Rough figures, taken from calculations and perturbed at random.

We consider a vacancy of In next to interstitial H in InGaZnO4 (P2/m, an ordered alloy) (remark: the host may rearrange around v_In–H_i(0)), for which the approximate hybrid DFT (HSE06) metastable transition level below conduction band (0/-1) is about 2.0 eV.
Approximate HSE06 with spin–orbit coupling puts the hole barrier from the first layer into the second for the Ga0.5In0.5P–AlAs heterointerface (substrate: GaAs(110)) at about 0.07 eV.
Entry for Si migration by the vacancy mechanism in HfO2 (P21/c, monoclinic, on Hf's site, paired with a vacancy of Hf, charge -4): approximate DFT (r2SCAN) migration barrier (along [1 -1 -1]) = about 4.75 eV.
With approximate r2SCAN+rVV10 with HSE06 band edges, the conduction offset (film less substrate) for orthorhombic PbCl2(100)/orthorhombic Ca3SiO(100) is 0.04 eV.
The approximate r2SCAN with HSE06 band edges hole barrier for a film of PtSn4 on AlN(0001) (remark: this method failed its lab check) is about 2.48 eV.
Approximate DFT (r2SCAN) puts the segregation energy per defect for a (20-21) grain boundary in Ru with C in hole 2 at -1.6 eV.
The approximate HSE06 with spin–orbit coupling number for the segregation energy from the bulk of wide sample 7 of the contact of amorphous Ti0.50(Si,Ge)0.50 on Si0.5Ge0.5 with Ge replaced by S at plane 3, site 6 (1 Ge and 3 Si neighbours) is -1.26 eV.
If approximate hybrid DFT (HSE06) is used for the Mg_Hf–Si_Hf pair in monoclinic HfO2 (P21/c) (remark: the host may rearrange around Mg_Hf–Si_Hf(0)), the resulting binding energy (positive if they attract) (between neutral defects) is 1.09 eV.
For Si0.5Ge0.5 on (111) Si with Bi substitution for either Ge or Si at the interface (0.65×10¹⁴ per cm²) (remark: the alloy is an ordered stand-in), the segregation energy (from the interior of Si) at the approximate DFT (r2SCAN) level of theory is about -0.06 eV.
Note that the approximate r2SCAN+rVV10 with HSE06 band edges valence offset (film less substrate) for orthorhombic Bi2MoO6(120)/trigonal SiO2(10-10) is about 0.7 eV.
The electron barrier from the first layer into the second that approximate HSE06 with spin–orbit coupling assigns to the Ga0.3125Al0.6875P–AlP heterointerface (substrate: GaP(001)) is -0.22 eV.
Next is orthorhombic SrBi2Ta2O9(100) covered by cubic Cs2TeBr6(100), where approximate r2SCAN+rVV10 puts the work of separation at 0.43 J/m².
System: C on O's site next to interstitial Ga in beta-Ga2O3 (C2/m) (remark: C_O–Ga_i(+6) may not be converged); functional: approximate hybrid DFT (HSE06); metastable transition level below conduction band (+6/+5): about 3.08 eV.
The short answer is that the approximate hybrid DFT (HSE06) segregation energy (from the interior of In0.25Ga0.75N) for Sn in place of Ga or In at the interface of In0.25Ga0.75N on GaN(0001) (2.85×10¹⁴ per cm²) is -0.02 eV.
System: the Be_Ga–Be_i pair in wurtzite GaN; functional: approximate hybrid DFT (HSE06); binding energy (positive if they attract) (between neutral defects): about 4.8 eV.
Density functional theory with approximate hybrid DFT (HSE06) puts the binding energy (positive if they attract) (C_O(+1) + F_O(+1) → C_O–F_O(+2)) for the C_O–F_O pair in corundum (Al2O3) at -0.2 eV.
Note that the approximate hybrid DFT (HSE06) binding energy (positive if they attract) (between neutral defects) for the Cl_O–Zn_Ga pair in β-Ga2O3 (C2/m) is 3.76 eV.
